Pr₃Al₅O₁₂ in R3; ML-hybrid DFT (HSE06); density: 5.50 g/cm³